Surrogate-model predictions

tetragonal Nb3Si2(100) on orthorhombic CuTe(001); ML-estimated r²SCAN+rVV10; work of separation W_sep: 1.71 J/m2
InSe(0001) [P63/mmc] on rhombohedral RbLuSe2(11-20); ML-estimated r²SCAN+rVV10; work of separation W_sep: 0.27 J/m2
α-MoB(001) on tetragonal TiAl3(001); ML-estimated r²SCAN+rVV10; work of separation W_sep: 4.25 J/m2
trigonal Ag2F(10-10) on hexagonal NiAs(10-11); ML-estimated r²SCAN+rVV10; work of separation W_sep: 1.66 J/m2
B2 TiTc(100) on rosiaite-type PbSb2O6(11-20); ML-estimated r²SCAN+rVV10 (remark: this method failed a lab check: work of separation); work of separation W_sep: 3.59 J/m2
cubic V3Ge(111) on hexagonal ZnO(0001)A; ML-estimated r²SCAN+rVV10 (remark: this method failed a lab check: work of separation); work of separation W_sep: 3.92 J/m2
rhombohedral MgPdF6(0001) on hexagonal BeO(11-20); ML-estimated r²SCAN+rVV10; work of separation W_sep: 0.47 J/m2
P21212 Pd7Se4(100) on P6/mmm FeSn(20-21); ML-estimated r²SCAN+rVV10; work of separation W_sep: 2.46 J/m2
orthorhombic YGe3(010) on monoclinic HfSe3(101); ML-estimated r²SCAN+rVV10 (remark: this method failed a lab check: work of separation); work of separation W_sep: 3 J/m2
CoAl(110) on TaN(10−11) (ε-TaN structure); ML-estimated r²SCAN+rVV10 (remark: this method has passed no lab check, and failed one on pairs that react); work of separation W_sep: 3.18 J/m2
hexagonal TiB2(10-11) on β-NaN3(11-20); ML-estimated r²SCAN+rVV10 (remark: this method failed a lab check: work of separation); work of separation W_sep: 0.79 J/m2
δ-Ni2Si(001) on ZrSi2-type HfGe2(001); ML-estimated r²SCAN+rVV10; work of separation W_sep: 3.27 J/m2